These calculated values have been blurred a little, so none is exact

Formula; Symmetry; System; Theory; Remark; Result
monoclinic HfO2; P21/c; 1NN complex of Sc on the Hf sublattice with an empty O lattice site; approximate HSE06; -; -1/-2 thermodynamic level (from VBM) 5.67 eV
α-Al2O3; R-3c; substitutional Zn on the Al site immediately neighbouring C occupying one O site; approximate HSE06; C_O–Zn_Al(-2) is lower with its parts further apart; ε(-1/-2) referenced to the valence band edge 5.07 eV